# Approximate values from a learned model for real and hypothetical materials

Calculations on amorphous Sb29Te71 with ML-r²SCAN+D3 (remark: a learned potential made the glass) yield a formation energy per atom of 0.02 eV per atom. Calculations on amorphous As44Sb10Se46 with ML-r²SCAN+D3 (remark: a learned potential made the glass) yield a formation energy per atom of -0.01 eV per atom. With ML-r²SCAN+D3, we obtain for non-crystalline gallium-germanium-arsenic-tellurium (11 at.% Ga, 10 at.% Ge, 14 at.% As and 65 at.% Te) (remark: a learned potential made the glass) a formation energy per atom of -0.02 eV per atom. With ML-DFT-r2SCAN, we obtain for non-crystalline Si-Mg-Sr-O (cation ratio Si:Mg:Sr = 68:24:8) (remark: a learned potential made the glass) a formation energy per atom of -2.96 eV per atom.